{"compound": "CsLa18Hf2Co3Te10", "space_group": "P6/mmm", "method": "ML-r2SCAN+rVV10", "incompressibility [GPa]": 45}
{"compound": "Co9Si2Ag12O26", "space_group": "P-1, no. 2", "method": "ML-DFT (r2SCAN)", "incompressibility [GPa]": 148}
{"compound": "In2GeTe4", "space_group": "P21/m", "method": "ML-r2SCAN+rVV10", "incompressibility [GPa]": 24}
{"compound": "KZn2Cd8IrS12", "space_group": "P-3m1, no. 164", "method": "ML-DFT (r2SCAN)", "incompressibility [GPa]": 63}
{"compound": "Gd2CoOs3Ge4", "space_group": "P-4m2, no. 115", "method": "ML-DFT (r2SCAN)", "incompressibility [GPa]": 154}
{"compound": "Ca4Nb25O40", "space_group": "P2/m, no. 10", "method": "ML-DFT (r2SCAN)", "incompressibility [GPa]": 178}
{"compound": "ZrGa3", "space_group": "I4/mmm", "method": "ML-DFT (r2SCAN)", "incompressibility [GPa]": 106}
{"compound": "NiIrPt10", "space_group": "Cmmm", "method": "ML-DFT (r2SCAN)", "incompressibility [GPa]": 268}